ML-r2SCAN meta-GGA predicts that the (112) surface of CaCN2 (I4/mcm) has an ionization potential of 4.6 eV. ML-r2SCAN meta-GGA predicts that a (010) slab of Al2O2(CO3) (Cmcm) has an ionization potential of 7.8 eV. ML-r2SCAN meta-GGA gives a (101) slab of BCuW2O8 (P-1) an ionization potential of 6.1 eV. ML-r2SCAN meta-GGA gives a (001) slab of YSbS3 (P21/c) an ionization potential of 5.8 eV.